Surrogate-model predictions

Q: What does ML-r²SCAN+rVV10 give for P6322 Ni3N(0001) on I41/a SrZnF4(001) (remark: this method failed a lab check: work of separation)?
A: The work of separation per unit area is 0.69 J m-2.

Task: estimate the ML-r²SCAN+rVV10 result for Pt₆Si₅ (001) [P2₁/m]/In (110) [I4/mmm].
Answer: work of separation per unit area 2.26 J m-2

Task: estimate the ML-r²SCAN+rVV10 result for the MgF₂ (100)/AgMg (110) interface (remark: this method failed a lab check: a work of adhesion's change between two substrates).
Answer: interface separation energy 0.43 J m-2

Task: estimate the ML-r²SCAN+rVV10 result for YH₂ (111) [Fm-3m]/IrGe₄ (10-11) [P3₁21].
Answer: work of separation per unit area 1.93 J m-2

Q: What does ML-r²SCAN+rVV10 give for I41/amd TbAsO4(110) on I4/mmm CaO2(001)?
A: The work of separation per unit area is 0.85 J m-2.

Q: What does ML-r²SCAN+rVV10 give for RuAl (100) [Pm-3m]/Rb₂S₃ (010) [Cmc2₁] (remark: this method failed a lab check: work of separation)?
A: The work of separation per unit area is 3.36 J m-2.

Task: estimate the ML-r²SCAN+rVV10 result for K (100) [Im-3m]/YRh₂ (100) [Fd-3m].
Answer: work of separation per unit area 1.3 J m-2

Task: estimate the ML-r²SCAN+rVV10 result for ThP (100) [Fm-3m]/HfSi₂ (001) [Cmcm].
Answer: work of separation per unit area 1.59 J m-2

Task: estimate the ML-r²SCAN+rVV10 result for P6222 NbGe2(10-11) on P6222 NbSi2(10-11).
Answer: work of separation per unit area 4.54 J m-2

Q: What does ML-r²SCAN+rVV10 give for the CaO (110)/Pt (111) interface (remark: this method failed a lab check: a work of adhesion's change between two substrates)?
A: The interface separation energy is 1.85 J m-2.

Q: What does ML-r²SCAN+rVV10 give for PtAl (100) [P2₁3]/PbSe (100) [Fm-3m] (remark: this method failed a lab check: work of separation)?
A: The work of separation per unit area is 1.07 J m-2.

Task: estimate the ML-r²SCAN+rVV10 result for Pd₄Se (001) [P-42₁c]/PdCu₃ (110) [Pm-3m].
Answer: work of separation per unit area 3.51 J m-2

Q: What does ML-r²SCAN+rVV10 give for ZrTe (10-10) [P-6m2]/Ru₂Si (100) [Pnma]?
A: The work of separation per unit area is 2.54 J m-2.

Q: What does ML-r²SCAN+rVV10 give for LiC (011) [Immm]/NaYS₂ (10-14) [R-3m]?
A: The work of separation per unit area is 0.58 J m-2.

Q: What does ML-r²SCAN+rVV10 give for KLaTe₂ (0001) [R-3m]/SnO₂ (100) [P4₂/mnm]?
A: The work of separation per unit area is 0.42 J m-2.

Q: What does ML-r²SCAN+rVV10 give for Im-3m Na(110) on P4/nmm LaCuOSe(100) (remark: this method failed a lab check: work of separation)?
A: The work of separation per unit area is 0.69 J m-2.

Task: estimate the ML-r²SCAN+rVV10 result for BaMoO₃ (100) [Pm-3m]/AgCl (100) [Fm-3m] (remark: this method failed a lab check: work of separation).
Answer: work of separation per unit area 1.25 J m-2

Task: estimate the ML-r²SCAN+rVV10 result for P2/c MgWO4(010) on I-42d CdSiAs2(110).
Answer: work of separation per unit area 0.24 J m-2

Q: What does ML-r²SCAN+rVV10 give for BaNb₇O₉ (001) [P4/mmm]/Cu₂ZnSnSe₄ (100) [I-4] (remark: this method failed a lab check: work of separation)?
A: The work of separation per unit area is 1.13 J m-2.

Task: estimate the ML-r²SCAN+rVV10 result for Cu₆Sn₅ (100) [C2/c]/CaCrO₄ (101) [I4₁/amd] (remark: this method failed a lab check: work of separation).
Answer: work of separation per unit area 0.82 J m-2

Q: What does ML-r²SCAN+rVV10 give for Ti₃InN (111) [Pm-3m]/Na₂S (111) [Fm-3m] (remark: this method failed a lab check: work of separation)?
A: The work of separation per unit area is 0.59 J m-2.

Task: estimate the ML-r²SCAN+rVV10 result for R-3c PrAlO3(11-20) on Pm-3m K3OI(110).
Answer: work of separation per unit area 0.36 J m-2

Q: What does ML-r²SCAN+rVV10 give for NdTe (100) [Fm-3m]/AuZn (100) [Pm-3m]?
A: The work of separation per unit area is 1.67 J m-2.

Task: estimate the ML-r²SCAN+rVV10 result for C2/m Gd3BiO3(100) on Pm-3m SrTiO3(100).
Answer: work of separation per unit area 1.83 J m-2

Task: estimate the ML-r²SCAN+rVV10 result for ZrH₂ (101) [I4/mmm]/CaI₂ (0001) [P-3m1] (remark: this method failed a lab check: work of separation).
Answer: work of separation per unit area 0.22 J m-2

Task: estimate the ML-r²SCAN+rVV10 result for the Sn-terminated Ti₂SnC (0001)/NiAl (110) interface (remark: this method has passed no lab check, and failed one on pairs that react).
Answer: interface separation energy 2.06 J m-2

Task: estimate the ML-r²SCAN+rVV10 result for Ti₂O (0001) [P-3m1]/LaRh₂ (100) [Fd-3m].
Answer: work of separation per unit area 4.32 J m-2

Task: estimate the ML-r²SCAN+rVV10 result for Re (0001) [P6₃/mmc]/RbAlF₄ (001) [P4/mbm] (remark: this method failed a lab check: work of separation).
Answer: work of separation per unit area 0.21 J m-2

Q: What does ML-r²SCAN+rVV10 give for Si (111) [Fd-3m]/K₃P (0001) [P6₃/mmc]?
A: The work of separation per unit area is 0.87 J m-2.

Q: What does ML-r²SCAN+rVV10 give for ScPt₃ (100) [Pm-3m]/V₃B₂ (201) [P4/mbm]?
A: The work of separation per unit area is 4.75 J m-2.

Q: What does ML-r²SCAN+rVV10 give for R-3m NaErS2(10-11) on Fm-3m Mg2Ge(111)?
A: The work of separation per unit area is 0.75 J m-2.

Task: estimate the ML-r²SCAN+rVV10 result for HgCdTe₂ (112) [P-4m2] [zincblende (110)]/SnTe (110) [Fm-3m].
Answer: work of separation per unit area 0.54 J m-2